Note: every value here is a machine-learned estimate of the named method's result; none was calculated or measured. Some random noise has been added.

The short answer is that the ML-predicted HSE06 binding energy (positive if they attract) (between neutral defects) for a complex of a phosphorus vacancy and a nickel interstitial (V_P–Niᵢ) in zinc blende GaP is 2.5 eV.
With ML-predicted HSE06, the incremental interstitial binding energy for Si containing an interstitial Nb atom attached to a monovacancy with two S substituted in its first shell (remark: all defects neutral) is 2.2 eV.
For a single Y atom replacing Mo and a single Zn atom replacing Mo in adjacent positions in the monolayer MoS$_2$ lattice, the binding energy (cost of moving the two defects far apart, all species neutral) expected from ML-predicted HSE06 is 0.9 eV.
The value we adopt for the ML-predicted HSE06 binding energy (positive if they attract) (between neutral defects) of an Al-on-Mo substitution next to Sc in an interstitial position in molybdenite (molybdenum(IV) sulfide) (P6_3/mmc) is about 1.7 eV.
Method: ML-predicted r2SCAN; property: segregation energy (minimum dopant energy over interface sites minus its energy within the semiconductor); structure: the Re$_2$P (relaxed from COD 9009204)/Si(001) interface with one Zn atom in place of a host Si atom (remark: an idealized interface); value: -2.1 eV.
Estimated separation energy per unit area (after relaxation, impurity kept on the side that minimizes the energy) for the Nb(110)/TiN(110) stack with 9.1 atoms of Cl per square nanometre between the layers (remark: not checked against measurements) (ML-predicted r2SCAN): 0.70 J/m2.
The table lists the ML-predicted r2SCAN+rVV10 relaxed work of adhesion for Y(0001) in contact with Mo-terminated Mo$_2$B(001) across an interface containing S impurities at 1.2e15 cm⁻² (remark: this method has passed no lab check, and failed one on pairs that react) as 1.9 J/m2.
Note that the ML-predicted r2SCAN energy of segregation (dopant at the optimal interface site minus dopant in the semiconductor) for substitutional Be where Co meets Si(001) (remark: an idealized interface) is -1.7 eV.
The ML-predicted HSE06 number for the binding energy (positive if they attract) (between neutral defects) of a pair made of a niobium atom occupying a silicon lattice site and palladium in an interstitial position in zinc-blende Si0.5Ge0.5 (F-43m, ordered alloy) is 0.87 eV.
If you need the relaxed interfacial work of separation for Zn(0001) deposited over 4.9e14 atoms/cm² of F on TaB(111) (remark: not checked against measurements), ML-predicted r2SCAN gives about 0.9 J/m2.
This section concerns TiAl(101) on Al-terminated Ti$_2$AlN(0001) with 1.1e15 Cl atoms per square centimetre trapped beneath the film (remark: not checked against measurements), whose relaxed work of separation in ML-predicted r2SCAN is 0.5 J/m2.
With ML-predicted r2SCAN, the work of separation after relaxation for an interface holding 11.0 atoms/nm² of Mg between Ru(0001) and La$_2$SiO$_5$($\bar{1}$01) (remark: not checked against measurements) is about 0.7 J/m2.
Question: For a film of CuZn(110) on Mg-terminated KMgF$_3$(001) with a sheet density of 4.2e14 F atoms per cm² at the interface (remark: not checked against measurements), what is the relaxed work of separation (cost per unit area of detaching the film, with the impurity on the more favourable face) in ML-predicted r2SCAN? Answer: 0.6 J/m2.
The predicted complex binding energy (neutral pair from neutral constituents, energy released on pairing) for Hf on Ge's site next to interstitial Ta in zinc-blende SiGe (F-43m, an ordered alloy), using ML-predicted HSE06, is about 1.5 eV.
Result for a vacancy of Si next to Cd on Ge's site in zinc-blende SiGe (F-43m, an ordered alloy), ML-predicted HSE06 level, binding energy (positive if they attract) (between neutral defects): about 2.19 eV.
